Machine-learning estimates, not calculations

Pm-3m YPd3(100) on I4/mcm Ni2B(101) by estimated r2SCAN+rVV10 → work of separation 3.6 J/m^2